Machine-learning estimates, not calculations

According to surrogate r2SCAN+rVV10, hexagonal AgCoO2 (0001)/tetragonal MnF2 (101) has a work of separation of 0.77 J/m².
At the surrogate r2SCAN+rVV10 level, cubic CoAl (100)/cubic Al (111) shows a work of separation of 5.73 J/m².
According to surrogate r2SCAN+rVV10, Fd-3m HfMo2(110) on Ama2 Sr2GeSe4(010) (remark: this method failed a lab check: work of separation) has a work of separation of 2.11 J/m².
According to surrogate r2SCAN+rVV10, the interface between La (001) and wolframite-type ZnWO4 (010) (remark: this method failed a lab check: a work of adhesion's change between two substrates) has a work of separation of 1.9 J/m².